Machine-learning estimates, not calculations

compound	space group	system	method	remark	result
ZrO2	-	diffusing Si interstitials with charge +2, monoclinic	ML-predicted r2SCAN	-	migration barrier 2.56 eV
4H-SiC	-	Cl-on-C substitution immediately neighbouring the Cu_i defect	ML-estimated HSE06	shallow levels aren't counted	ε(+1/0) − E_V 2.48 eV
monoclinic HfO2	-	nearest-neighbour configuration of a single F interstitial and the C_i defect	ML-estimated HSE06	-	neutral binding energy 2.82 eV
α-quartz SiO2	-	Re on Si's site next to a vacancy of Si	ML-predicted HSE06	-	binding energy (positive if they attract) (Fermi level at the valence band's top) 0.87 eV
β-Ga2O3	-	Mo on Ga's site next to interstitial Cl	ML-HSE06	-	binding energy of the complex formed via Mo_Ga(+1) + Cl_i(0) → Mo_Ga–Cl_i(+1) 0.52 eV
HfZrO4	Pc	P substituting for O with substitutional Y on the Zr site as its nearest neighbour, an ordered alloy	ML-HSE06	-	neutral binding energy 2.52 eV
Si2N2O	Cmc21	first-neighbour pair formed by P substituting for O and Cl occupying one O site	ML-predicted HSE06	-	binding energy for all-neutral constituents 3.23 eV
wurtzite AlN	P63mc	nearest-neighbour configuration of O substituting for N and O occupying one N site	ML-predicted HSE06	-	energy gain upon O_N(+1) + O_N(+1) → O_N–O_N(+2) -0.59 eV